Q: What does ML-r2SCAN meta-GGA give for CaTiN2 (Pna21, No. 33)?
A: The modulus of rigidity is 44 GPa.

Task: estimate the ML-r2SCAN meta-GGA result for TaCo3Ni6Ir2 (R3m, No. 160).
Answer: modulus of rigidity 102 GPa

Q: What does ML-r2SCAN meta-GGA give for Ag2ZnGeTe4 (I-4, No. 82)?
A: The modulus of rigidity is 17 GPa.

Task: estimate the ML-DFT (PBEsol) result for GdNi2Sn2 (P4/nmm).
Answer: modulus of rigidity 35 GPa

Task: estimate the ML-r2SCAN meta-GGA result for BeAs2O6 (C2, No. 5).
Answer: modulus of rigidity 38 GPa

Q: What does ML-r2SCAN meta-GGA give for Ca3Li2SrTiNiAs4 (P1)?
A: The modulus of rigidity is 36 GPa.

Task: estimate the ML-r2SCAN meta-GGA result for Ga2AlP3 (Cc, No. 9).
Answer: modulus of rigidity 55 GPa

Task: estimate the ML-r2SCAN+U result for LiGd2OsO6 (P21/c, No. 14).
Answer: modulus of rigidity 65 GPa

Q: What does ML-r2SCAN meta-GGA give for Er4Zr4AlSiGe2Pt4 (P-6m2, No. 187)?
A: The modulus of rigidity is 51 GPa.

Q: What does ML-DFT (PBEsol) give for NbSn3 (P42/mnm)?
A: The modulus of rigidity is 39 GPa.

Q: What does ML-r2SCAN+rVV10 give for Na2K2OI2 (I4/mmm, No. 139)?
A: The modulus of rigidity is 13 GPa.

Q: What does ML-r2SCAN+rVV10 give for La6Zr10Ga2Sn3Bi8 (Pmma, No. 51)?
A: The modulus of rigidity is 45 GPa.

Task: estimate the ML-r2SCAN+rVV10 result for Ca2Bi2Te2S3 (P-3m1, No. 164).
Answer: modulus of rigidity 23 GPa

Task: estimate the ML-r2SCAN+rVV10 result for CuZnTaTe4 (I222, No. 23).
Answer: modulus of rigidity 14 GPa

Task: estimate the ML-r2SCAN meta-GGA result for IrAlSi (Pmn21).
Answer: modulus of rigidity 84 GPa

Task: estimate the ML-r2SCAN meta-GGA result for Al24SnHf4TcO48 (C2, No. 5).
Answer: modulus of rigidity 102 GPa

Q: What does ML-r2SCAN meta-GGA give for Y8PdSc2 (C2/m)?
A: The modulus of rigidity is 22 GPa.

Q: What does ML-r2SCAN+rVV10 give for ZnReCl6 (P-31c, No. 163)?
A: The modulus of rigidity is 12 GPa.

Task: estimate the ML-r2SCAN meta-GGA result for Al2FeAg5Pd2Pt8 (Pbam).
Answer: modulus of rigidity 58 GPa

Q: What does ML-r2SCAN+rVV10 give for Pb2LuS3 (P-3m1)?
A: The modulus of rigidity is 25 GPa.

Q: What does ML-r2SCAN meta-GGA give for LaAc4N5 (I4, No. 79)?
A: The modulus of rigidity is 48 GPa.

Q: What does ML-r2SCAN meta-GGA give for CaNb2PbO7 (Cc, No. 9)?
A: The modulus of rigidity is 55 GPa.

Q: What does ML-DFT (PBEsol) give for MgMoO4·H2O (C2/c, No. 15)?
A: The modulus of rigidity is 26 GPa.

Task: estimate the ML-r2SCAN meta-GGA result for CeMg2V5Ga6Ir6 (Pc, No. 7).
Answer: modulus of rigidity 71 GPa